YInTe3 in R3m, neutral Te vacancy, Te-rich by ML-r2SCAN+rVV10 → defect formation energy 1.85 eV
orthorhombic Ti$_{6}$C$_{4}$Sb in Cmcm, orthorhombic by ML-DFT (r2SCAN) → enthalpy of formation -0.88 eV per atom
amorphous AlSiSrO$_{x}$N$_{y}$ (Al:Si:Sr = 63:21:16, O:N = 60:40) by ML-DFT (r2SCAN) (remark: a learned potential made the glass) → ε$_{s}$ 9.7
monoclinic Sr$_{5}$Si$_{2}$N$_{6}$ in C2/m, monoclinic by ML-DFT (r2SCAN) → κ$_{L}$ (avg., isotopically pure, 300 K, r2SCAN-BTE) 1.66 W/(m K)
tetragonal Ag$_{2}$FeBr$_{4}$ (silver iron bromide) in I$\bar{4}$2m, tetragonal by ML-r2SCAN+U+rVV10 → hole effective mass 3.8 m_0
rhombohedral Sr$_{2}$PdZn intermetallic in R3m, rhombohedral, neutral Zn vacancy ($\mathrm{V_{Zn}}$), at the Zn-rich extreme by ML-DFT (r2SCAN) → defect formation energy 0.87 eV
orthorhombic ZrSi$_{2}$(001)/rhombohedral B$_{6}$O(01$\bar{1}$2) junction by ML-r2SCAN+rVV10 (remark: this method failed a lab check) → work per unit area to separate the interface into two free surfaces 2.88 J/m^2
interface of In$_{0.0625}$Al$_{0.75}$Ga$_{0.1875}$As with Si$_{0.25}$Ge$_{0.75}$ (substrate: Si$_{0.5625}$Ge$_{0.4375}$(001)) by ML-HSE06 + spin-orbit coupling (remark: this method failed a lab check) → valence band offset ΔE$_{v}$ (positive if lower in Si$_{0.25}$Ge$_{0.75}$) -0.74 eV
crystalline TiZrC$_{2}$ deposited on a-HfO$_{2}$, with 7 interfacial O atoms per nm² by ML-DFT (r2SCAN) (remark: a learned potential made the glass) → unrelaxed W$_{sep}$ 2.97 J/m^2
orthorhombic Ti$_{4}$MoNi$_{3}$ intermetallic in Cmcm, orthorhombic by ML-DFT (r2SCAN) → predicted bandgap 0.00 eV
monoclinic Na$_{2}$BeSiO$_{4}$ in P2$_{1}$/c, monoclinic by ML-hybrid DFT (HSE06) → optical permittivity ε$_{opt}$ 2.44
interface of InP with In$_{0.5}$Al$_{0.5}$As$_{0.75}$P$_{0.25}$ (substrate: Zn$_{0.4375}$Cd$_{0.5625}$Se(001)) by ML-HSE06 + spin-orbit coupling (remark: this method failed a lab check) → valence band offset ΔE$_{v}$ (positive if lower in In$_{0.5}$Al$_{0.5}$As$_{0.75}$P$_{0.25}$) -0.11 eV
orthorhombic Ni$_{4}$Ag$_{6}$S$_{9}$ (nickel silver sulfide) in P2$_{1}$2$_{1}$2$_{1}$, orthorhombic by ML-r2SCAN+rVV10 → predicted bandgap 0.00 eV
ZrSe$_{3}$ monolayer contacted by NiSi$_{2}$(111) by ML-r2SCAN+rVV10 → unrelaxed work of adhesion 0.99 J/m^2
HgAl2SnP4 in I-42m by ML-hybrid DFT (HSE06) → predicted bandgap 1.97 eV
tetragonal MgAl$_{2}$In$_{6}$ intermetallic in I4/mmm, tetragonal by ML-DFT (r2SCAN) → enthalpy of formation 0.06 eV per atom